{"compound": "amorphous Si75H22P3 at 2.650 g/cm³", "method": "ML-DFT (r2SCAN)", "remark": "a learned potential made the glass", "static dielectric constant": 17.2}
{"compound": "LaScO3(001) covered by In(101)", "method": "ML-r2SCAN+rVV10 with HSE06 band edges", "Schottky barrier to the conduction band [eV]": 2.22}